Surrogate-model predictions

Within ML-HSE06, a complex of substitutional carbon on the arsenic sublattice and lithium in place of one gallium atom in zinc-blende GaAs in F-43m (remark: shallow levels aren't counted) is found to have a transition level above valence band (-1/-2) of 0.38 eV.
Ag at a Si site paired with B on the Si site in 4H-SiC was studied in ML-estimated HSE06, where its binding energy (attraction positive) for Ag_Si(-3) + B_Si(-1) → Ag_Si–B_Si(-4) equals -1.06 eV.
Within ML-predicted HSE06, the As_Zr-La_Zr complex in monoclinic ZrO2 (remark: shallow levels aren't counted) is found to have an energy of the 0/-2 transition above the valence band top of 3.43 eV.
Within surrogate HSE06, interstitial C next to interstitial Fe in germanium is found to have a binding energy for all-neutral constituents of 1.22 eV.
Au occupying one Si site in the first coordination shell of substitutional Zn on the Si site in diamond cubic Si in Fd-3m was studied in ML-predicted HSE06, where its binding energy (positive if they attract) (Au_Si(0) + Zn_Si(-1) → Au_Si–Zn_Si(-1)) equals 1.61 eV.
Within ML-predicted HSE06, the Al_Hf-Na_Hf complex in monoclinic HfO2 is found to have a pair binding energy for a Fermi level at the host's own trapped hole's level of 0.46 eV.
Within ML-predicted HSE06, Ga on the P site next to a P atom occupying an In site in zinc-blende InP in F-43m (remark: shallow levels aren't counted) is found to have a location of ε(+1/0) above the valence band edge of 0.53 eV.
The Al_Si-La_Si complex in Si2N2O in Cmc21 was studied in ML-estimated HSE06, where its binding energy (positive if they attract) (Fermi level at mid-gap) equals -0.71 eV.
Zn at a site normally held by Hf in the first coordination shell of a single Mg atom replacing Hf in HfZrO4 in Pc (an ordered alloy) was studied in surrogate HSE06, where its binding energy (positive if they attract) (Fermi level at the conduction band's bottom) equals -0.6 eV.
The Nb_Ga substitutional defect immediately neighbouring the K_Ga substitutional defect in wurtzite GaN in P63mc was studied in ML-HSE06 (remark: shallow levels aren't counted), where its +2/+1 transition level relative to the CBM (downward) equals 2.85 eV.
Ca in place of one Ga atom paired with a Ga vacancy in monoclinic Ga2O3 was studied in ML-predicted HSE06 (remark: shallow levels aren't counted), where its energy of the -3/-4 transition above the valence band top equals 2.6 eV.
O on the S site paired with a Sn atom occupying a Mo site in bulk 2H-MoS2 was studied in ML-estimated HSE06 (remark: shallow levels aren't counted), where its -1/-2 level relative to the VBM equals 0.66 eV.
Within surrogate r2SCAN, As substituting Mo and migrating via a Mo vacancy in Mo in Im-3m (bcc) is found to have a migration barrier of 1.54 eV.
Within ML-r2SCAN, mobile interstitial Mn in charge state +3 in MgO in Fm-3m (rock-salt) is found to have a migration barrier of 0.99 eV.
Within surrogate HSE, interstitial C next to interstitial vanadium (V, which isn't a vacancy) in wurtzite ZnO in P63mc (remark: shallow levels aren't counted) is found to have a (3+/2+) CTL above the VBM of 1.09 eV.
The B-on-In substitution with a single Nb atom replacing In as its nearest neighbour in In0.5Ga0.5As, with In and Ga in alternate (001) planes (the real alloy is mostly random) was studied in estimated HSE06 (remark: shallow levels aren't counted), where its +2/0 ionization level above the VBM equals 0.28 eV.
A B-for-Si substitution complexed with a vanadium interstitial defect in quartz (SiO2) in No. 154 was studied in ML-HSE06, where its association energy (energy released on pairing) for B_Si^-1 + vanadium_i^-1 → (B_Si-vanadium_i)^-2 equals -0.39 eV.
Within ML-estimated HSE06, the first-neighbour pair formed by Be at an interstitial site and the Al monovacancy in wurtzite AlN in P63mc is found to have a defect-pair binding energy for v_Al(-3) + Be_i(+2) → v_Al–Be_i(-1) of 5.7 eV.
A complex of a single La atom replacing Zn and a vacancy on the Zn sublattice at nearest-neighbour separation in zinc-blende ZnTe was studied in ML-estimated HSE06 (remark: shallow levels aren't counted), where its 0/-1 transition level relative to the CBM (downward) equals 2 eV.
Within ML-HSE06, In in place of one La atom paired with a Se_O substitution in A-type La2O3 is found to have a binding energy of the +6 complex of 1.18 eV.
Se on O's site next to Sn on Al's site in α-Al2O3 was studied in ML-HSE06, where its defect-pair binding energy for Se_O(+2) + Sn_Al(+1) → Se_O–Sn_Al(+3) equals -0.69 eV.
A single Ag atom replacing Ge as a nearest neighbour of Cl on the O sublattice in alpha-quartz GeO2 was studied in ML-HSE06, where its binding energy of the pair in charge state +1 equals 1.56 eV.
A complex of interstitial Fe and B occupying one Si site at nearest-neighbour separation in HfSiO4 in I41/amd was studied in ML-predicted HSE06 (remark: shallow levels aren't counted), where its ε(+2/+1) referenced to the valence band edge equals 2.31 eV.
As substituting for B paired with Zn replacing a B atom in cubic BAs in F-43m was studied in estimated HSE06 (remark: shallow levels aren't counted), where its transition level above valence band (+1/0) equals 1.28 eV.
Mo on Sn's site next to W on Sn's site in romarchite (SnO) was studied in ML-estimated HSE06, where its binding energy (positive if they attract) (Mo_Sn(0) + W_Sn(0) → Mo_Sn–W_Sn(0)) equals 0.33 eV.
Within ML-r2SCAN, interstitial Au atoms, q = +1 in CdTe in F-43m (zinc-blende) is found to have a rate-limiting migration barrier of 0.46 eV.
Within ML-predicted HSE06, a complex of K in place of one In atom and Sn in place of one In atom in c-In2O3 is found to have a complex binding energy for total charge 0 of 0.65 eV.
A nearest-neighbor pair of Fe substituting for B and B on the N site in hexagonal BN was studied in ML-HSE06, where its equilibrium binding energy at the valence band's top equals 2.97 eV.
Within ML-estimated HSE06, the As interstitial in charge state +3 in LiTaO3 in R3c (rhombohedral) is found to have a long-range migration barrier of 2.16 eV.
Interstitial Nb diffusion in ZnSe in F-43m (zinc-blende, charge +1) was studied in surrogate r2SCAN, where its migration energy equals 0.92 eV.